# Predictions of a model fitted to DFT for known or invented materials

ML-DFT (r2SCAN) gives Mo3Ge on β-Ga2O3(100) a specific interfacial energy of 1.7 J m-2. ML-r²SCAN with HSE06 band edges gives Sm/GaN (0001) (remark: this method failed a lab check; 4f levels left out) an n-type SBH of 0.8 eV. ML-r²SCAN with HSE06 band edges predicts that oxygen on the fluorine site in F2Mg [No. 136] (remark: further charges may be stable) has an acceptor ionization energy (0/1-) of 5.2 eV. ML-DFT (r2SCAN) predicts that Au2CaF8 [No. 82] has a conduction-band effective mass of 7 m_e. ML-DFT (r2SCAN) predicts that B8Ba8Fe7Nb [No. 44] has a B_0 of 28 GPa. ML-DFT (r2SCAN) predicts that melt-quenched amorphous Ge31As29Se40 (remark: a learned potential made the glass) has a static relative permittivity ε_r of 14. ML-DFT (r2SCAN) gives Ag4Br9Cl3Li4Mg2 [No. 12] a heat of formation of -1.3 eV/atom. an ML model of a learned potential gives melt-quenched amorphous Si17Te8S75 a density of 2.2 g/cm3. ML-r²SCAN with HSE06 band edges predicts that Sm on Cd's site in Cd3ZnS4 [P-43m] (remark: further charges may be stable; 4f levels left out) has a donor level (1+/0) above E_v of 2.3 eV. ML-r²SCAN+U gives Ni2O8Sb2Sr [No. 221] a heat of formation of -1.7 eV/atom. ML-r²SCAN with HSE06 band edges predicts that ScCu2Ga/GaN (000-1) (remark: this method failed a lab check) has an n-type SBH of 0.5 eV. ML-DFT (r2SCAN) gives AsPd30Zn4 (010) [No. 38] a vacuum work function of 5.0 eV. ML-DFT (r2SCAN) gives the crystalline TaNiN2/a-HfO2 interface (remark: a learned potential made the glass; this method failed a lab check) an effective workfunction Φ_eff of 4.1 eV. ML-HSE06 + SOC predicts that In0.25Al0.4375Ga0.3125Sb/CdSe0.5625S0.4375 on Al0.5625Ga0.4375As(001) (remark: this method failed a lab check) has a valence-band offset (In0.25Al0.4375Ga0.3125Sb minus CdSe0.5625S0.4375) of 1.9 eV. ML-DFT (r2SCAN) predicts that Ca2Pd9Y [No. 166] has an unscreened plasma frequency of 3.2 eV. ML-r²SCAN+D3 gives melt-quenched amorphous Ge29As19S52 (remark: a learned potential made the glass) a formation energy E_f of -0.2 eV/atom.